Crystal & Functional & Work of separation without relaxation [J m-2] \\
\hline
monolayer Sb$_2$Te$_3$ in contact with Pt$_3$Sn(111) & ML-r2SCAN+rVV10 & 1.30 \\
monolayer phosphorene on MoSi2(110) & ML-r2SCAN+rVV10 & 1.70 \\